Neural-network predictions for known or invented materials.

With ML-r²SCAN with HSE06 band edges, we obtain for interstitial F in CdFeF5 (P21/c) (in the growth that favours it most) (remark: further charges may be stable) a defect formation enthalpy with the Fermi energy at midgap of 1.05 eV. With ML-r²SCAN+rVV10 with HSE06 band edges, we obtain for Se vacancy in Mg2PSe (Cm) (in the growth that favours it most) (remark: further charges may be stable) a defect formation enthalpy with the Fermi energy at midgap of 1.65 eV. With ML-r²SCAN+rVV10 with HSE06 band edges, we obtain for Be on Al's site in InAlAs2 (P-4m2) (in the growth that favours it most) (remark: further charges may be stable) a defect formation enthalpy with the Fermi energy at midgap of 0.12 eV. With ML-r²SCAN with HSE06 band edges, we obtain for Lu on the Ga site (Lu_Ga) in Lu3Ga5O12 (Ia-3d) (optimal growth conditions for forming the defect) (remark: further charges may be stable) a defect formation enthalpy with the Fermi energy at midgap of 0.71 eV.